1. NaTaO₃/PbSnO₃ heterojunction, coherently strained to (001)-oriented Ba₀.₅Ca₀.₅HfO₃: an ML model of a dielectric-dependent hybrid + SOC (remark: this method failed a lab check) conduction band discontinuity ΔEc (positive if higher in PbSnO₃) -0.33 eV
2. amorphous Co85Y7C8: ML-DFT (r2SCAN) (remark: a learned potential made the glass) mass density 8.12 g cm⁻³
3. O11 Se2 V2 (#31): ML-DFT (r2SCAN) G-modulus 25.0 GPa
4. Mg4Ta3Ti4Ni8Ag2 (P-6m2): ML-DFT (r2SCAN) Drude plasma energy ħΩ_p 2.44 eV